ML estimates.

Calculations on Zn8Al (I4/mmm, tetragonal) with ML-r2SCAN yield a plasma frequency of 9.91 eV.
With ML-r2SCAN, we obtain for Tb4Zr6Ga6Ge4Au5 (I4, tetragonal) a plasma frequency of 2.10 eV.